AlP(110)/TiRh3 interface | ML-r²SCAN with HSE06 band edges (remark: this method failed a lab check) | electron barrier 0.76 eV
Y3Sc2Te3Au14N17 [Cm] | ML-r²SCANh | electronic permittivity 8.6
TmTi3Te5Rh5 [Cmm2, No. 35] | ML-HSEsol (remark: 4f levels left out) | estimated band gap 1.00 eV
Sc2GaN3 [Pmn21, No. 31], (110) face | ML-r²SCAN+rVV10 | surface energy 1.66 J/m²
Ac2Zr2O7 [Fd-3m, No. 227] | ML-hybrid DFT (HSE06) | static dielectric constant 31.7
BeSi3/amorphous Al2O3 interface | ML-DFT (r2SCAN) (remark: a learned potential made the glass; this method failed a lab check) | effective work function 3.84 eV
CdZn2Be2S5 [P21, No. 4] | ML-r²SCAN+rVV10 | estimated band gap 3.41 eV
Pu2InPd3Pb2 [P2/m], (10-2) surface | an ML model of the study of adsorption in HSE06+D4 (starting from r²SCAN's structures) | adsorption energy of O by HSE06+D4 -1.34 eV
Mg3Ag2Hg [P4/mmm] | ML-r²SCAN+rVV10 | shear modulus 27.2 GPa
glassy tin silicon indium aluminum oxide (Si/(Sn+Si+In+Al) = 0.18, In/(Sn+Si+In+Al) = 0.17, Al/(Sn+Si+In+Al) = 0.04) | ML-r²SCAN with HSE06's shift (remark: a learned potential made the glass; this method failed a lab check) | estimated Tauc gap 2.68 eV
SrAg2Se2 [Pnma], interstitial Li | ML-hybrid DFT (HSE06) (remark: further charges may be stable) | transition level above valence band (+1/0) 1.39 eV
Re [P63/mmc, No. 194], Y at infinite dilution | ML-DFT (r2SCAN) | heat of solution from its element 2.71 eV
P63/mmc InGaO3(11-20) on I-42d CuInS2(103) | ML-r²SCAN+rVV10 with HSE06 band edges | valence offset (film less substrate) -2.26 eV
NiBi3Ir [R3, No. 146] | ML-DFT (r2SCAN) | formation energy 0.04 eV per atom
Na2Y2Ge6Bi6Se7S22 [R3c] | ML-DFT (r2SCAN) | bulk modulus 30.4 GPa
CaBiTaO5 [Pbca] | ML-DFT (r2SCAN) | hole mass 5.0 m_e